Machine-learning estimates, not calculations

gallium(III) nitride (GaN), vacancy–vacancy defect pair (V(Ga)–V(Ga))
functional: ML-HSE06
binding energy (positive if they attract) (Fermi level at the conduction band's bottom): -2.71 eV

zinc(II) oxide (ZnO), Mn–Sn defect pair (Mn(i)–Sn(Zn))
functional: estimated HSE06
binding energy (positive if they attract) (between neutral defects): 0.76 eV

diamond cubic Si (Fd-3m), Au on Si's site next to interstitial N
functional: ML-predicted HSE06
binding energy (positive if they attract) (Au_Si(0) + N_i(0) → Au_Si–N_i(0)): 1.46 eV

aluminium nitride (AlN), Ni–S defect pair (Ni(i)–S(N))
functional: estimated HSE06
binding energy (positive if they attract) (Fermi level at the valence band's top): -1.15 eV

C (Fd-3m), interstitial C next to interstitial Na
functional: surrogate HSE06
binding energy (positive if they attract) (between neutral defects): 4.29 eV

monoclinic HfO2 (P21/c), W on Hf's site next to W on Hf's site
functional: ML-estimated HSE06
binding energy (positive if they attract) (W_Hf(-1) + W_Hf(0) → W_Hf–W_Hf(-1)): 0.29 eV

4H-carborundum, vanadium in an interstitial position complexed with a substitutional Ge impurity at the Si site
functional: ML-HSE06
binding energy (positive if they attract) (Ge_Si(0) + vanadium_i(+2) → Ge_Si–vanadium_i(+2)): 0 eV

zinc-blende InP (F-43m), vacancy of P next to interstitial O
functional: ML-estimated HSE06
binding energy (positive if they attract) (between neutral defects): 1.2 eV

α-quartz germanium oxide, Cr–F defect pair (Cr(i)–F(O))
functional: estimated HSE06
binding energy (positive if they attract) (F_O(-1) + Cr_i(+1) → F_O–Cr_i(0)): 1.9 eV

zinc-blende SiGe, Sb–Cr defect pair (Sb(Ge)–Cr(Ge)), ordered arrangement of the alloy atoms
functional: ML-HSE06
binding energy (positive if they attract) (Cr_Ge(0) + Sb_Ge(+1) → Cr_Ge–Sb_Ge(+1)): 0.14 eV

α-aluminium oxide (R-3c), Fe–B defect pair (Fe(Al)–B(Al))
functional: ML-estimated HSE06
binding energy (positive if they attract) (Fermi level at the conduction band's bottom): -0.14 eV

magnesia (MgO), Co–Ag defect pair (Co(i)–Ag(Mg))
functional: ML-estimated HSE06
binding energy (positive if they attract) (Ag_Mg(0) + Co_i(+3) → Ag_Mg–Co_i(+3)): 0.37 eV

β-Ga2O3 (C2/m), Mo on Ga's site next to Sn on Ga's site
functional: ML-predicted HSE06
binding energy (positive if they attract) (between neutral defects): -0.03 eV

indium gallium zinc oxide (InGaZnO4) (P2/m), Ti–Ti defect pair (Ti(In)–Ti(Ga)), ordered arrangement of the alloy atoms
functional: surrogate HSE06
binding energy (positive if they attract) (Ti_Ga(+1) + Ti_In(+1) → Ti_Ga–Ti_In(+2)): -0.17 eV

boron nitride (BN) (F-43m), Na–Cl defect pair (Na(i)–Cl(N))
functional: ML-HSE06
binding energy (positive if they attract) (Cl_N(0) + Na_i(+1) → Cl_N–Na_i(+1)): 0.8 eV

ceria (cerium(IV) oxide), Mg–Hf defect pair (Mg(Ce)–Hf(Ce))
functional: ML-predicted HSE06
binding energy (positive if they attract) (between neutral defects): 0.51 eV

wurtzite beryllia (P63mc), Nb–La defect pair (Nb(Be)–La(Be))
functional: ML-estimated HSE06
binding energy (positive if they attract) (Fermi level at the conduction band's bottom): 0.96 eV

monoclinic zirconium oxide (P21/c), Li–Li defect pair (Li(Zr)–Li(Zr))
functional: estimated HSE06
binding energy (positive if they attract) (between neutral defects): 1.36 eV

2H-WS2 (P63/mmc), Fe on W's site next to a vacancy of W
functional: surrogate HSE06
binding energy (positive if they attract) (between neutral defects): 0.38 eV

molybdenite (molybdenum(IV) sulfide) (P63/mmc), Fe–Mg defect pair (Fe(i)–Mg(Mo))
functional: ML-HSE06
binding energy (positive if they attract) (Mg_Mo(-3) + Fe_i(+1) → Mg_Mo–Fe_i(-2)): 1.91 eV

hafnium zirconate (HfZrO4) (Pc), Si–Ag defect pair (Si(Zr)–Ag(Hf)), ordered arrangement of the alloy atoms
functional: surrogate HSE06
binding energy (positive if they attract) (Ag_Hf(-1) + Si_Zr(+1) → Ag_Hf–Si_Zr(0)): 1.02 eV

zircon-type hafnium orthosilicate, vacancy–La defect pair (V(Hf)–La(Hf))
functional: estimated HSE06
binding energy (positive if they attract) (Fermi level at the conduction band's bottom): -0.94 eV

cadmium(II) telluride (CdTe), Co–Be defect pair (Co(i)–Be(Cd))
functional: ML-HSE06
binding energy (positive if they attract) (between neutral defects): 0.11 eV

beta-trisilicon tetranitride, P–B defect pair (P(N)–B(Si))
functional: ML-HSE06
binding energy (positive if they attract) (B_Si(0) + P_N(+1) → B_Si–P_N(+1)): 2.78 eV